Machine-learning estimates for known or invented materials (not first-principles results).

With ML-r2SCAN+rVV10, we obtain for 1L-PtS$_{2}$ on a Ti(11$\bar{2}$0) electrode an unrelaxed W$_{sep}$ of 6.97 J/m².
With ML-r2SCAN+rVV10, we obtain for monolayer HfS2 on CoSi2(111) an unrelaxed W$_{sep}$ of 0.40 J/m².